A fitted model's guesses for known or invented materials.

ML-r2SCAN+rVV10 gives monoclinic GaO₇SbTi₂ (space group P2/m) (calculated at 300 K) an isotopically pure lattice thermal conductivity of 4.6 W m-1 K-1.
ML-r2SCAN+U gives CaSnF4 (space group Pbcn) (at 300 K) an isotopically pure lattice thermal conductivity of 1.23 W m-1 K-1.
ML-r2SCAN+rVV10 gives GeAlSe (space group P1) (at 300 K) an isotopically pure lattice thermal conductivity of 15.3 W m-1 K-1.
ML-r²SCAN predicts that tetragonal BeGeP₄SnZn (space group I-4) (temperature: 300) has a directionally averaged lattice thermal conductivity κl at 300 K for a monoisotopic composition (Peierls–Boltzmann equation, r2SCAN) of 36 W m-1 K-1.
ML-r2SCAN+rVV10 predicts that monoclinic AlCrGa₂Se₆ (space group C2/c) (temperature: 300) has a directionally averaged lattice thermal conductivity κl at 300 K for a monoisotopic composition (Peierls–Boltzmann equation, r2SCAN) of 4.5 W m-1 K-1.
ML-r²SCAN predicts that orthorhombic ordered Cu₂W₂Br₁.₅Cl₀.₅O₅ (space group Iba2) (calculated at 300 K) has an isotopically pure lattice thermal conductivity of 2.08 W m-1 K-1.
ML-r2SCAN+rVV10 predicts that monoclinic B₂Ba₃Ga₂₈Ge₇S₃₄ (space group P2₁/c) (calculated at 300 K) has an isotopically pure lattice thermal conductivity of 1.69 W m-1 K-1.
ML-r²SCAN predicts that Ac2Hf2O7 (space group P21/c) (temperature: 300) has a directionally averaged lattice thermal conductivity κl at 300 K for a monoisotopic composition (Peierls–Boltzmann equation, r2SCAN) of 1.99 W m-1 K-1.
ML-r²SCAN gives tetragonal K₂O₁₂P₄Sn (space group I-4) (calculated at 300 K) an isotopically pure lattice thermal conductivity of 0.73 W m-1 K-1.
ML-r²SCAN gives hexagonal MgO₉Si₃Sn (space group P-6c2) (calculated at 300 K) an isotopically pure lattice thermal conductivity of 7.2 W m-1 K-1.
ML-r²SCAN gives tetragonal AlO₄Sb (space group I4₁md) a directionally averaged lattice thermal conductivity κl at 300 K for a monoisotopic composition (Peierls–Boltzmann equation, r2SCAN) of 30.9 W m-1 K-1.
ML-r²SCAN predicts that orthorhombic Ag₅Cl₉CuLi₃ (space group Imm2) (temperature: 300) has a directionally averaged lattice thermal conductivity κl at 300 K for a monoisotopic composition (Peierls–Boltzmann equation, r2SCAN) of 0.42 W m-1 K-1.
ML-r2SCAN+rVV10 gives tetragonal Al₂C₄Pt (space group I4/m) (temperature: 300) a directionally averaged lattice thermal conductivity κl at 300 K for a monoisotopic composition (Peierls–Boltzmann equation, r2SCAN) of 31.0 W m-1 K-1.
ML-r²SCAN gives Ta2Ru2SnTe (space group I-42d) (at 300 K) an isotopically pure lattice thermal conductivity of 16.1 W m-1 K-1.
ML-r²SCAN gives NaAg4PXeO6 (space group P1) (at 300 K) an isotopically pure lattice thermal conductivity of 0.80 W m-1 K-1.
ML-r²SCAN gives orthorhombic CaMgO₂ (space group Pmmn) a directionally averaged lattice thermal conductivity κl at 300 K for a monoisotopic composition (Peierls–Boltzmann equation, r2SCAN) of 6.6 W m-1 K-1.
ML-r²SCAN predicts that Cu2ZnSiTe2Se2 (space group C2) (at 300 K) has an isotopically pure lattice thermal conductivity of 5.8 W m-1 K-1.
ML-r2SCAN+rVV10 gives monoclinic Cu₃KS₂ (space group C2/m) (temperature: 300) a directionally averaged lattice thermal conductivity κl at 300 K for a monoisotopic composition (Peierls–Boltzmann equation, r2SCAN) of 0.89 W m-1 K-1.
ML-r2SCAN+U predicts that monoclinic Co₂O₇P₂ (space group P2₁/c) (calculated at 300 K) has an isotopically pure lattice thermal conductivity of 2.43 W m-1 K-1.
ML-r²SCAN predicts that rhombohedral N₆Si₅ (space group R-3c) (temperature: 300) has a directionally averaged lattice thermal conductivity κl at 300 K for a monoisotopic composition (Peierls–Boltzmann equation, r2SCAN) of 96 W m-1 K-1.
ML-r²SCAN gives tetragonal OSbYZn (space group P4/nmm) (calculated at 300 K) an isotopically pure lattice thermal conductivity of 2.71 W m-1 K-1.
ML-r2SCAN+rVV10 predicts that Bi2OS2 (space group P4/nmm) has a directionally averaged lattice thermal conductivity κl at 300 K for a monoisotopic composition (Peierls–Boltzmann equation, r2SCAN) of 2.63 W m-1 K-1.
ML-r2SCAN+rVV10 predicts that monoclinic Cl₂NbO (space group C2/m) (temperature: 300) has a directionally averaged lattice thermal conductivity κl at 300 K for a monoisotopic composition (Peierls–Boltzmann equation, r2SCAN) of 11.3 W m-1 K-1.
ML-r2SCAN+rVV10 predicts that triclinic Ba₂Ca₂Rh₂Se₁₁Si₃Sr₄ (space group P1) (calculated at 300 K) has an isotopically pure lattice thermal conductivity of 0.82 W m-1 K-1.